ML-r²SCAN+rVV10 gives Na2Ga6TeSe5S7 in P-1 an elastic stiffness constant C66 of 14.2 GPa.
ML-r²SCAN predicts that Ni2In8Ga in P4/mmm has an elastic stiffness constant C66 of 20.6 GPa.
ML-r²SCAN gives V2O3Pt in Pmm2 an elastic stiffness constant C66 of 82.4 GPa.
ML-r²SCAN predicts that PaTaP2 in Amm2 has an elastic stiffness constant C66 of 119.0 GPa.
ML-r²SCAN predicts that CaYMn4As4 in P4/mmm has an elastic stiffness constant C66 of 31.4 GPa.
ML-r²SCAN+rVV10 predicts that PdLa2CoBi in P4/mmm has an elastic stiffness constant C66 of 27.6 GPa.
ML-r²SCAN predicts that AgBi2S3Cl in P21/m has an elastic stiffness constant C66 of 21.3 GPa.
ML-r²SCAN predicts that Ir2SrSi in Cmmm has an elastic stiffness constant C66 of 59.0 GPa.
ML-r²SCAN+rVV10 gives K2Mg2ZnCdTe5Se4 in P-1 an elastic stiffness constant C66 of 12.8 GPa.
ML-r²SCAN gives La5TiGa4 in P4/mmm an elastic stiffness constant C66 of 40.3 GPa.
ML-r²SCAN predicts that Ca2SrRh2 in P4/mbm has an elastic stiffness constant C66 of 25.4 GPa.
ML-r²SCAN+rVV10 and r²SCAN predicts that CaY2Se4 in I-42d has an elastic stiffness constant C66 of 29.3 GPa.
ML-r²SCAN predicts that Sr3Tl2P4 in C2/c has an elastic stiffness constant C66 of 24.9 GPa.
ML-r²SCAN gives Na2Se in P2_1/c an elastic stiffness constant C66 of 16.3 GPa.
ML-r²SCAN predicts that CuNi2Pd in P4/mmm has an elastic stiffness constant C66 of 91.7 GPa.
ML-r²SCAN predicts that CaFe4In6 in I-42m has an elastic stiffness constant C66 of 32.7 GPa.
ML-r²SCAN gives KMo5Se8 in C2/m an elastic stiffness constant C66 of 23.9 GPa.
ML-r²SCAN+rVV10 gives C17H15ClO2 in P2_1 an elastic stiffness constant C66 of 5.6 GPa.
ML-r²SCAN predicts that Ca6Ta2Si4Bi6C2N in Pmm2 has an elastic stiffness constant C66 of 34.6 GPa.
ML-r²SCAN+rVV10 gives C4H10BClN2O in P-1 an elastic stiffness constant C66 of 7.2 GPa.
ML-r²SCAN gives Ti5Hg in C2/m an elastic stiffness constant C66 of 71.5 GPa.
ML-r²SCAN gives SrAg2GaZn in P4/nmm an elastic stiffness constant C66 of 11.5 GPa.
ML-r²SCAN predicts that Ca3YIn2Au4 in P4/mbm has an elastic stiffness constant C66 of 29.8 GPa.
ML-r²SCAN predicts that Ti2TcSn2N in Pm has an elastic stiffness constant C66 of 62.3 GPa.